Surrogate-model predictions

* wurtzite AlN (P6_3mc, hexagonal), Hf–Be defect pair (Hf_Al–Be_i): ML-estimated HSE06 pair binding energy (positive = bound) for Hf_Al[−] + Be_i[0] -> (Hf_Al-Be_i)[−] 1.21 eV
* baddeleyite-type HfO2, Nb–Ti defect pair (Nb_Hf–Ti_Hf): ML-estimated HSE06 pair binding energy (positive = bound) for Nb_Hf[−] + Ti_Hf[2−] -> (Nb_Hf-Ti_Hf)[3−] -0.35 eV
* HfZrO4 (Pc, monoclinic), Ta–Zn defect pair (Ta_Hf–Zn_Hf), compositionally ordered alloy: ML-estimated HSE06 pair binding energy (positive = bound) for Ta_Hf[+] + Zn_Hf[2−] -> (Ta_Hf-Zn_Hf)[−] 0.54 eV
* α-quartz SiO2 (P3_221, trigonal), Se–vacancy defect pair (Se_O–V_O): ML-estimated HSE06 pair binding energy (positive = bound) for Se_O[0] + V_O[−] + e⁻ -> (Se_O-V_O)[2−] 1.07 eV
* diamond (C), Co–Zn defect pair (Co_C–Zn_C): ML-estimated HSE06 pair binding energy (positive = bound) for EF at midgap 3.97 eV